Estimates for ideal, clean interfaces

{"compound": "Pm-3m BaMoO3(100) on Fd-3m Ti2C(110)", "method": "ML-r2SCAN+rVV10", "ideal work of separation (W_sep) [J/m2]": 3.8}
{"compound": "film of cubic TiRu(110) on rhombohedral RbLaO2(0001)", "method": "ML-r2SCAN+rVV10", "remark": "this method failed a lab check: work of separation", "ideal work of separation (W_sep) [J/m2]": 0.51}
{"compound": "Pm-3m Na3OCl(110) on P-4m2 CdZnTe2(100) [zincblende (110)]", "method": "ML-r2SCAN+rVV10", "ideal work of separation (W_sep) [J/m2]": 0.82}
{"compound": "C2/m Sr2Ru3O10(10-1) on I41/amd TiO2(112)", "method": "ML-r2SCAN+rVV10", "remark": "this method failed a lab check: work of separation", "ideal work of separation (W_sep) [J/m2]": 1.19}
{"compound": "film of orthorhombic BaPd(010) on trigonal TiSe2(0001)", "method": "ML-r2SCAN+rVV10", "ideal work of separation (W_sep) [J/m2]": 1.24}
{"compound": "film of Ca(111) on Mg-terminated MgB2(0001) (aluminium diboride structure)", "method": "ML-r2SCAN+rVV10", "remark": "this method has passed no lab check, and failed one on pairs that react", "separation work [J/m2]": 1.3}
{"compound": "Ni(111) on BN(110) (zinc blende structure)", "method": "ML-r2SCAN+rVV10", "remark": "this method failed its lab check", "separation work [J/m2]": 2.12}
{"compound": "Pmc21 AlInN2(100) [wurtzite (11-20)] on I4/mmm Sr2TiO4(001)", "method": "ML-r2SCAN+rVV10", "ideal work of separation (W_sep) [J/m2]": 2.39}
{"compound": "Cmcm NiB(010) on P4/mcc NbTe4(100)", "method": "ML-r2SCAN+rVV10", "ideal work of separation (W_sep) [J/m2]": 1.04}
{"compound": "P-62m TaN(10-10) on I4/m Ba2CaWO6(101)", "method": "ML-r2SCAN+rVV10", "remark": "this method failed a lab check: work of separation", "ideal work of separation (W_sep) [J/m2]": 2.82}
{"compound": "P21/m Pt6Si5(001) on Pnnm InS(101)", "method": "ML-r2SCAN+rVV10", "remark": "this method failed a lab check: work of separation", "ideal work of separation (W_sep) [J/m2]": 1.55}
{"compound": "film of rhombohedral MoB2(10-14) on monoclinic ZrTe3(10-1)", "method": "ML-r2SCAN+rVV10", "ideal work of separation (W_sep) [J/m2]": 1.37}